## hexagonal Mn2Ru (P63/mmc, No. 194), (21-30) face
ML-RPBE results
*OH adsorption energy ΔE from RPBE: -0.81 eV

## tetragonal VAu4 (I4/m, No. 87), (121) face
ML-RPBE results
energy of oxygen adsorption with the revised Perdew–Burke–Ernzerhof (RPBE) functional: -0.10 eV

## rhombohedral In6Ni3Sb2Pt (R-3m, No. 166), (01-15) face
ML-RPBE results
energy of oxygen adsorption with the revised Perdew–Burke–Ernzerhof (RPBE) functional: 0.59 eV

## orthorhombic Pd2Sn, (210) face
ML-r²SCAN results
E_ads(S) from r2SCAN: -1.00 eV